Estimates from a network trained on simulations (not first-principles results).

formula & space group & system & method & remark & result \\
\hline
AlGaAs$_2$(001) with an Er$_5$Ga$_3$ overlayer & - & - & ML-r2SCAN with HSE06 band edges & this method failed a lab check; 4f levels left out & Schottky barrier to the conduction band 0.49 eV \\
orthorhombic ZrO$_2$(110) with a cubic Al(100) overlayer & - & - & ML-r2SCAN+rVV10 with HSE06 band edges & this method failed a lab check & Schottky barrier to the conduction band 1.06 eV \\
MgMnIr$_2$ (1 1 5) surface & P4/mmm & - & ML-r2SCAN meta-GGA & - & work function Φ 4.52 eV \\
Ge$_3$SiTe$_5$ & I4/mcm & - & ML-r2SCAN+rVV10 & - & bulk modulus B 28.6 GPa \\
MgNbO4 & P-1 & Mg migration by the vacancy mechanism, charge: 2, path: the easiest & ML-HSE06 on a learned potential's paths & - & diffusion energy barrier 1.53 eV \\
Zn$_6$In$_4$Ge$_8$Pt$_3$Au$_4$ & P$\bar{4}$m2 & - & ML-r2SCAN meta-GGA & - & bulk modulus B 97 GPa \\
FeTi$_3$O$_7$ & P$\bar{1}$ & - & ML-r2SCAN meta-GGA & - & effective mass of electrons 3.0 mₑ \\
Y2NiRu & Amm2 & - & ML-r2SCAN meta-GGA & - & bulk modulus B 89 GPa \\
Sr$_2$Pd$_6$ZnSb & Immm & - & ML-r2SCAN meta-GGA & - & free-carrier plasma frequency 3.23 eV \\
Ca$_2$Ti$_3$O$_8$ & C2/m & - & ML-r2SCAN meta-GGA & - & static ε$_r$ 47.5 \\
trigonal Hf$_2$N$_2$S(01$\bar{1}$1) with a rhombohedral RbDyS$_2$(0001) overlayer & - & - & ML-r2SCAN+rVV10 with HSE06 band edges & 4f levels left out & VBO (RbDyS$_2$ − Hf$_2$N$_2$S) 1.66 eV \\
Mg$_5$Al & Amm2 & - & ML-r2SCAN meta-GGA & - & predicted band-gap energy 0.00 eV \\